Task: estimate the ML-r2SCAN+rVV10 result for a-Hf0.86W0.14OxNy (N/(N+O) = 0.75) (remark: a learned potential made the glass).
Answer: E 165 GPa

Q: What does ML-r2SCAN+rVV10 give for amorphous Zn65Ta26Al9 oxide (remark: a learned potential made the glass)?
A: The E is 95 GPa.

Task: estimate the ML-r2SCAN+rVV10 result for amorphous Zr54Bi23Hf23 oxide (remark: a learned potential made the glass).
Answer: E 111 GPa

Q: What does ML-r2SCAN+rVV10 give for a-W0.55Mg0.28Hf0.17O2.27 (remark: a learned potential made the glass)?
A: The E is 59 GPa.

Task: estimate the ML-r2SCAN+rVV10 result for a-Al15C85 (mass density 3.440 g cm⁻³) (remark: a learned potential made the glass).
Answer: E 645 GPa

Q: What does ML-r2SCAN+rVV10 give for a-In0.46La0.32Ta0.16B0.06O1.66 (remark: a learned potential made the glass)?
A: The E is 90 GPa.

Q: What does ML-r2SCAN+rVV10 give for a-Ag4As4Se92 (remark: a learned potential made the glass)?
A: The E is 14.2 GPa.

Task: estimate the ML-r2SCAN+rVV10 result for a-B0.58Ca0.37Al0.05OxNy (N/(N+O) = 0.25) (remark: a learned potential made the glass).
Answer: E 67 GPa